ML-DFT-r2SCAN predicts that amorphous 33.3La2O3-48.5TiO2-18.2Ta2O5 (mol%) (remark: a learned potential made the glass) has a low-frequency dielectric constant of 23.2.
ML-DFT-r2SCAN gives amorphous Ge17In30S53 (remark: a learned potential made the glass) a low-frequency dielectric constant of 20.1.
ML-DFT-r2SCAN gives amorphous 97SrO-3SiO2 (mol%) (remark: a learned potential made the glass) a low-frequency dielectric constant of 13.6.
ML-DFT-r2SCAN gives amorphous 97Nb2O5-3Al2O3 (mol%) (remark: a learned potential made the glass) a low-frequency dielectric constant of 23.5.
ML-DFT-r2SCAN predicts that amorphous Ti29S35Te36 (remark: a learned potential made the glass) has a low-frequency dielectric constant of 26.4.
ML-DFT-r2SCAN predicts that amorphous 71.4SiO2-8.1La2O3-14.1TiO2-6.5ZrO2 (mol%) (remark: a learned potential made the glass) has a low-frequency dielectric constant of 8.4.
ML-DFT-r2SCAN gives amorphous 19.6Al2O3-36.6ZnO-32.7MgO-11.1In2O3 (mol%) (remark: a learned potential made the glass) a low-frequency dielectric constant of 11.0.
ML-DFT-r2SCAN predicts that amorphous Ge53In13Te26Se8 (remark: a learned potential made the glass) has a low-frequency dielectric constant of 28.3.
ML-DFT-r2SCAN predicts that amorphous 31.3Ga2O3·50.7ZnO·17.9In2O3 (remark: a learned potential made the glass) has a low-frequency dielectric constant of 13.1.
ML-DFT-r2SCAN predicts that amorphous Zr44Si30La26 oxide (remark: a learned potential made the glass) has a low-frequency dielectric constant of 17.1.
ML-DFT-r2SCAN gives amorphous 76Y2O3-14B2O3-10Nb2O5 (mol%) (remark: a learned potential made the glass) a low-frequency dielectric constant of 18.0.
ML-DFT-r2SCAN gives amorphous 73Al2O3-27Y2O3 (mol%) (remark: a learned potential made the glass) a low-frequency dielectric constant of 11.2.